ML-r2SCAN+rVV10 gives Co₂HgSe₅Zn₂ (No. 119) a κ_L (avg., isotopically pure, 300 K, r2SCAN-BTE) of 2.53 W/m·K.

ML-r2SCAN+rVV10 predicts that cubic BP(111)B covered by cubic TiN(100) (remark: this method failed a lab check) has a work of separation per unit area of 1.78 J/m².

ML-DFT (r2SCAN) predicts that N dissolved in W at 550 K has an intergranular segregation free energy of -2.86 eV.

ML-r2SCAN+U gives Fe₂GaO₆Sn (No. 1) a CBM effective mass of 0.92 m_e.

ML-r2SCAN+rVV10 with HSE06 band edges gives SnSe monolayer supported on Hf(0001) (remark: this method failed a lab check) a φ_Bn of 0.86 eV.

ML-r2SCAN+U gives BaFe₄O₁₀SnZn₂ (No. 76) a formation energy of -1.84 eV/atom.

ML-r2SCAN+rVV10 predicts that Au₆Ca₁₂La (No. 148) has an ω_p of 1.96 eV.

ML-r2SCAN+rVV10 predicts that a (111̄)-oriented surface of N₄O₆ (No. 14) has a surface formation energy of 0.15 J/m².